the KTaₓSb₁₋ₓO₃ (x = 0.75)/NaNbO₃ heterojunction, coherently strained to (001)-oriented PbTiO₃ was studied in an ML model of a dielectric-dependent hybrid + SOC (remark: this method failed a lab check), where its E_c(NaNbO₃) - E_c(KTa₀.₇₅Sb₀.₂₅O₃) equals -0.55 eV. Within an ML model of a dielectric-dependent hybrid + SOC, the KTaₓNb₁₋ₓO₃ (x = 0.75)/LaAlₓY₁₋ₓO₃ (x = 0.5) heterojunction, coherently strained to (001)-oriented SrSnO₃ (remark: this method failed a lab check) is found to have an E_c(LaAl₀.₅Y₀.₅O₃) - E_c(KTa₀.₇₅Nb₀.₂₅O₃) of 3.19 eV. Within an ML model of a dielectric-dependent hybrid + SOC, the SrₓPb₁₋ₓSnO₃ (x = 0.5)/LaAlₓSc₁₋ₓO₃ (x = 0.25) heterojunction, coherently strained to (001)-oriented KTaO₃ (remark: this method failed a lab check) is found to have an E_c(LaAl₀.₂₅Sc₀.₇₅O₃) - E_c(Sr₀.₅Pb₀.₅SnO₃) of 2.43 eV. Within an ML model of a dielectric-dependent hybrid + SOC, Sr0.5Pb0.5Hf0.5Ge0.5O3/KTaO3 on PrScO3(001) (remark: this method failed a lab check) is found to have an E_c(KTaO₃) - E_c(Sr₀.₅Pb₀.₅Hf₀.₅Ge₀.₅O₃) of -1.40 eV. Within an ML model of a dielectric-dependent hybrid + SOC, the LaAlₓSc₁₋ₓO₃ (x = 0.75)/BaₓPb₁₋ₓSnO₃ (x = 0.5) heterojunction, coherently strained to (001)-oriented NaTaO₃ (remark: this method failed a lab check) is found to have an E_c(Ba₀.₅Pb₀.₅SnO₃) - E_c(LaAl₀.₇₅Sc₀.₂₅O₃) of -2.75 eV. KTa0.5Nb0.5O3/Ba0.5Sr0.5Hf0.25Ti0.75O3 on BaSn0.25Ti0.75O3(001) was studied in an ML model of a dielectric-dependent hybrid + SOC (remark: this method failed a lab check), where its E_c(Ba₀.₅Sr₀.₅Hf₀.₂₅Ti₀.₇₅O₃) - E_c(KTa₀.₅Nb₀.₅O₃) equals 0.34 eV. Within an ML model of a dielectric-dependent hybrid + SOC, Ba0.5Pb0.5SnO3/BaSnO3 on K0.5Ag0.5NbO3(001) (remark: this method failed a lab check) is found to have an E_c(BaSnO₃) - E_c(Ba₀.₅Pb₀.₅SnO₃) of -0.21 eV. Within an ML model of a dielectric-dependent hybrid + SOC, the β-(AlₓGa₁₋ₓ)₂O₃ (x = 0.25)/β-(AlₓIn₁₋ₓ)₂O₃ (x = 0.75) heterojunction, coherently strained to (010)-oriented β-Al₀.₂₅Ga₁.₇₅O₃ (remark: this method failed a lab check) is found to have an E_c(β-Al₁.₅In₀.₅O₃) - E_c(β-Al₀.₅Ga₁.₅O₃) of 0.29 eV. Within an ML model of a dielectric-dependent hybrid + SOC, the CaₓPb₁₋ₓZrO₃ (x = 0.5)/PbSnO₃ heterojunction, coherently strained to (001)-oriented LaScO₃ (remark: this method failed a lab check) is found to have an E_c(PbSnO₃) - E_c(Ca₀.₅Pb₀.₅ZrO₃) of -1.81 eV. Within an ML model of a dielectric-dependent hybrid + SOC, the KTaₓSb₁₋ₓO₃ (x = 0.5)/BiYO₃ heterojunction, coherently strained to (001)-oriented SrTiO₃ (remark: this method failed a lab check) is found to have an E_c(BiYO₃) - E_c(KTa₀.₅Sb₀.₅O₃) of -0.16 eV. Within an ML model of a dielectric-dependent hybrid + SOC, β-AlIn0.5Ga0.5O3/β-AlGaO3 on β-Al1.5Ga0.5O3(−201) (remark: this method failed a lab check) is found to have an E_c(β-AlGaO₃) - E_c(β-AlIn₀.₅Ga₀.₅O₃) of 0.80 eV. Within an ML model of a dielectric-dependent hybrid + SOC, the SrGeO₃/LaₓY₁₋ₓGaO₃ (x = 0.5) heterojunction, coherently strained to (001)-oriented SrTiO₃ (remark: this method failed a lab check) is found to have an E_c(La₀.₅Y₀.₅GaO₃) - E_c(SrGeO₃) of 3.48 eV. the BaHfₓSn₁₋ₓO₃ (x = 0.5)/BaₓSr₁₋ₓZrO₃ (x = 0.5) heterojunction, coherently strained to (001)-oriented Y₀.₅Bi₀.₅ScO₃ was studied in an ML model of a dielectric-dependent hybrid + SOC (remark: this method failed a lab check), where its E_c(Ba₀.₅Sr₀.₅ZrO₃) - E_c(BaHf₀.₅Sn₀.₅O₃) equals -1.15 eV. Within an ML model of a dielectric-dependent hybrid + SOC, the KNbO₃/PbHfO₃ heterojunction, coherently strained to (001)-oriented K₀.₅Na₀.₅NbO₃ (remark: this method failed a lab check) is found to have an E_c(PbHfO₃) - E_c(KNbO₃) of 0.87 eV. Within an ML model of a dielectric-dependent hybrid + SOC, the β-AlₓIn₁₋ₓGaO₃ (x = 0.5)/β-(AlₓGa₁₋ₓ)₂O₃ (x = 0.125) heterojunction, coherently strained to (001)-oriented β-Al₀.₂₅In₀.₂₅Ga₁.₅O₃ (remark: this method failed a lab check) is found to have an E_c(β-Al₀.₂₅Ga₁.₇₅O₃) - E_c(β-Al₀.₅In₀.₅GaO₃) of 0.15 eV. Within an ML model of a dielectric-dependent hybrid + SOC, the LaYO₃/SrHfO₃ heterojunction, coherently strained to (001)-oriented LaYO₃ (remark: this method failed a lab check) is found to have an E_c(SrHfO₃) - E_c(LaYO₃) of -0.99 eV. Within an ML model of a dielectric-dependent hybrid + SOC, the KTaO₃/KₓAg₁₋ₓNbO₃ (x = 0.5) heterojunction, coherently strained to (001)-oriented PbZrO₃ (remark: this method failed a lab check) is found to have an E_c(K₀.₅Ag₀.₅NbO₃) - E_c(KTaO₃) of -0.61 eV. Ca0.5Pb0.5HfO3/BaZrO3 on LaScO3(001) was studied in an ML model of a dielectric-dependent hybrid + SOC (remark: this method failed a lab check), where its E_c(BaZrO₃) - E_c(Ca₀.₅Pb₀.₅HfO₃) equals -0.56 eV. Within an ML model of a dielectric-dependent hybrid + SOC, the β-(AlₓGa₁₋ₓ)₂O₃ (x = 0.25)/β-Al₀.₂₅In₀.₂₅Ga₁.₅O₃ heterojunction, coherently strained to (2̄01)-oriented β-AlGaO₃ (remark: this method failed a lab check) is found to have an E_c(β-Al₀.₂₅In₀.₂₅Ga₁.₅O₃) - E_c(β-Al₀.₅Ga₁.₅O₃) of -0.31 eV. the BiScO₃/SrₓPb₁₋ₓTiO₃ (x = 0.5) heterojunction, coherently strained to (001)-oriented NaTaO₃ was studied in an ML model of a dielectric-dependent hybrid + SOC (remark: this method failed a lab check), where its E_c(Sr₀.₅Pb₀.₅TiO₃) - E_c(BiScO₃) equals -0.91 eV. the CaZrO₃/BaₓCa₁₋ₓHfO₃ (x = 0.5) heterojunction, coherently strained to (001)-oriented K₀.₅Na₀.₅NbO₃ was studied in an ML model of a dielectric-dependent hybrid + SOC (remark: this method failed a lab check), where its E_c(Ba₀.₅Ca₀.₅HfO₃) - E_c(CaZrO₃) equals -0.22 eV. the β-AlInₓGa₁₋ₓO₃ (x = 0.25)/β-AlₓIn₁₋ₓGaO₃ (x = 0.5) heterojunction, coherently strained to (001)-oriented β-Al₀.₅Ga₁.₅O₃ was studied in an ML model of a dielectric-dependent hybrid + SOC (remark: this method failed a lab check), where its E_c(β-Al₀.₅In₀.₅GaO₃) - E_c(β-AlIn₀.₂₅Ga₀.₇₅O₃) equals -0.61 eV. the CaSnO₃/SrₓPb₁₋ₓTiO₃ (x = 0.5) heterojunction, coherently strained to (001)-oriented SrHf₀.₂₅Ti₀.₇₅O₃ was studied in an ML model of a dielectric-dependent hybrid + SOC (remark: this method failed a lab check), where its E_c(Sr₀.₅Pb₀.₅TiO₃) - E_c(CaSnO₃) equals -0.55 eV. the BiAlO₃/AgNbO₃ heterojunction, coherently strained to (001)-oriented K₀.₅Na₀.₅NbO₃ was studied in an ML model of a dielectric-dependent hybrid + SOC (remark: this method failed a lab check), where its E_c(AgNbO₃) - E_c(BiAlO₃) equals -0.24 eV.